Calculated results with some random noise added

4H-SiC, Ta(i) in the 0 charge state, unpaired electrons: 1 | approximate r2SCAN | migration barrier (within the (0 0 1) plane) 1.91 eV
monoclinic HfO2, extra Cu atom between lattice sites immediately neighbouring Zr occupying one Hf site | approximate HSE06 | energy lowering upon pairing, Zr_Hf(0) + Cu_i(+3) → Zr_Hf–Cu_i(+3) 0.02 eV
diamond cubic Si [Fd-3m], In on Si's site next to interstitial Ni | approximate HSE06 | energy gain upon In_Si(0) + Ni_i(0) → In_Si–Ni_i(0) 0.6 eV
monoclinic ZrO2, F interstitial in the +1 charge state | approximate r2SCAN (remark: The r2SCAN search in 96 sites also met a path whose top is at only about 1.8 eV; The lowest form's or the saddle's largest moves, in the smaller cell and then in HSE06, add up to over 0.8 Å, so HSE06's value is less sure; At the highest saddle the closed shell isn't the lowest electronic state; If the spin changes on the way, to 2 unpaired electrons, the barrier in r2SCAN could be as low as 1.91 eV) | migration barrier (within the (1 0 0) plane) 3.26 eV
SiO2 [P3221], interstitial B [-1], α-quartz | approximate HSE06 (remark: The r2SCAN search in the smaller supercell gave a path whose top lies 0.4 eV above this path's highest saddle in that same cell) | migration barrier (in all three dimensions) 2.72 eV